Estimates, from a fitted model

# ML-estimated band gap E_g [eV]; ML-estimated thermal conductivity [W/(m K)]; ML-estimated volume per atom [Å³]
Hg₁.₉Ni₀.₁O | 1.37 1.20 19.59
Y₄Nb₃BrO₁₃ | 3.75 1.84 13.45
Cd₀.₉Zn₀.₁Ga₂S₄ | 3.45 2.63 22.3
K₆ScSe₄F | 2.89 0.99 29.5
KTiTe2 | 0.63 1.06 29.8
H2C4IFN2 | 2.68 1.87 14.76
Ba₄Ge₃Br₂O₉ | 4.58 1.74 19.56
Ca₀.₁₈Sr₀.₈₂TiGeO₅ | 3.51 2.11 12.70
KTa₃(SnO₆)₂ | 3.99 3.44 13.87
Sr₂P₁₂W | 0.97 2.86 21.2
SrTa2Sb2O9 | 3.91 1.52 13.85
K2BaTe2S6 | 2.24 0.85 29.2
SnS₀.₄Se₁.₆ | 1.36 3.65 25.2
Ta2GaSbRh2 | 1.12 6.7 18.16
HoCr₀.₅₂Fe₀.₄₈O₃ | 1.94 3.72 11.17
Ba₃Se₃ClO₈ | 4.49 1.45 18.38